Machine-learning estimates, not calculations

| Crystal | Symmetry | System | Method | Result |
|---|---|---|---|---|
| α-quartz SiO2 | - | complex of Cd substituting for Si and an extra, interstitial Na atom | ML-estimated HSE06 | binding energy (positive if they attract) (Cd_Si(0) + Na_i(+1) → Cd_Si–Na_i(+1)) 0.75 eV |
| 4H-SiC | P63mc | O on C's site next to Pd on C's site | ML-HSE06 | binding energy (positive if they attract) (O_C(+2) + Pd_C(0) → O_C–Pd_C(+2)) 0.71 eV |
| hexagonal La2O3 | P-3m1 | Ba in place of one La atom next to substitutional F on the O sublattice | estimated HSE06 | binding energy (attraction positive) for Ba_La(-1) + F_O(-1) → Ba_La–F_O(-2) 0.18 eV |
| sinoite (Si2N2O) | - | nearest-neighbor pair of substitutional Sr on the Si sublattice and As in place of one O atom | surrogate HSE06 | binding energy for E_F pinned at the conduction band's bottom -1.16 eV |